ML estimates for known or invented materials (not simulated directly).

## K₂CoPt₂O₆ (space group C2/m, No. 12)
ML-r2SCAN+U results
remark: without LO-TO splitting
highest phonon wavenumber at q = 0 (without LO–TO splitting): 575 cm-1

## Mn2AlCo (space group C2/m)
ML-r2SCAN results
remark: without LO-TO splitting
highest phonon wavenumber at q = 0 (without LO–TO splitting): 339 cm-1

## Zn4SeS3 (space group I-42m)
ML-r2SCAN results
ε_elec from r2SCAN: 5.7

## V2Ge2N (space group P63/mmc), (0001) surface
ML-r2SCAN results
E_vac − EF: 5.5 eV